the WSi-terminated W5Si3(110)–Li(110) interface was studied in ML-r2SCAN+rVV10 (remark: this method failed a lab check), where its interface separation energy equals 2.44 J m-2.
the Mo2C(110)–Rh(001) interface was studied in ML-r2SCAN+rVV10 (remark: this method failed a lab check), where its interface separation energy equals 4.96 J m-2.
the B-terminated VB2(0001)–Ir(111) interface was studied in ML-r2SCAN+rVV10 (remark: this method failed a lab check), where its interface separation energy equals 4.26 J m-2.
Within ML-r2SCAN+rVV10, Al(001) on ZrO2(111) (baddeleyite structure) (remark: this method failed a lab check) is found to have an interface separation energy of 1.01 J m-2.
the LaOBr(001)–Fe(110) interface was studied in ML-r2SCAN+rVV10 (remark: this method failed a lab check), where its interface separation energy equals 0.55 J m-2.
Within ML-r2SCAN+rVV10, the Mo2N(001)–Hf(0001) interface (remark: this method failed a lab check) is found to have an interface separation energy of 4.40 J m-2.
Within ML-r2SCAN+rVV10, Sr(111) on NaCl(001) (rock salt structure) (remark: this method failed a lab check) is found to have an interface separation energy of 0.23 J m-2.
TiAl(101) on CaWO4(001) (scheelite structure) was studied in ML-r2SCAN+rVV10 (remark: this method failed a lab check), where its interface separation energy equals 1.38 J m-2.
Within ML-r2SCAN+rVV10, the CaWO4(001)–Na(110) interface (remark: this method failed a lab check) is found to have an interface separation energy of 0.46 J m-2.
Au(001) on VSi2(0001) (C40 structure) was studied in ML-r2SCAN+rVV10 (remark: this method failed a lab check), where its interface separation energy equals 2.64 J m-2.
the SrF2(110)–Sn(100) interface was studied in ML-r2SCAN+rVV10 (remark: this method failed a lab check), where its interface separation energy equals 0.33 J m-2.
Na(110) on CaO(001) (rock salt structure) was studied in ML-r2SCAN+rVV10 (remark: this method failed a lab check), where its interface separation energy equals 0.33 J m-2.
Within ML-r2SCAN+rVV10, the IrO2(110)–Zn(0001) interface (remark: this method failed a lab check) is found to have an interface separation energy of 2.14 J m-2.
the MoO2(100)–AgMg(110) interface was studied in ML-r2SCAN+rVV10 (remark: this method failed a lab check), where its interface separation energy equals 1.64 J m-2.
Within ML-r2SCAN+rVV10, the KMgF3(110)–CuAu(101) interface (remark: this method failed a lab check) is found to have an interface separation energy of 0.51 J m-2.
the SrVO3(110)–Cu(001) interface was studied in ML-r2SCAN+rVV10 (remark: this method failed a lab check), where its interface separation energy equals 1.14 J m-2.
the HfN(110)–Al3Sc(111) interface was studied in ML-r2SCAN+rVV10 (remark: this method failed a lab check), where its interface separation energy equals 2.96 J m-2.
Within ML-r2SCAN+rVV10, the ZrSi(210)–Ir(111) interface (remark: this method failed a lab check) is found to have an interface separation energy of 4.50 J m-2.
TiN(001) on SnO2-ended BaSnO3(001) (cubic perovskite structure) was studied in ML-r2SCAN+rVV10 (remark: this method failed a lab check), where its interface separation energy equals 2.03 J m-2.
Within ML-r2SCAN+rVV10, the WC-terminated W2C(110)–Cu3Au(111) interface (remark: this method failed a lab check) is found to have an interface separation energy of 3.26 J m-2.
Within ML-r2SCAN+rVV10, the CaO(110)–Ru(0001) interface (remark: this method failed a lab check) is found to have an interface separation energy of 1.71 J m-2.
Within ML-r2SCAN+rVV10, Ga(010) on Ta2C(01−11) (anti-CdI2 structure) (remark: this method failed a lab check) is found to have an interface separation energy of 2.70 J m-2.
the Bi2O3(−101)–Ga(010) interface was studied in ML-r2SCAN+rVV10 (remark: this method failed a lab check), where its interface separation energy equals 0.75 J m-2.
the ZnGa2O4(001)–Cd(0001) interface was studied in ML-r2SCAN+rVV10 (remark: this method failed a lab check), where its interface separation energy equals 0.76 J m-2.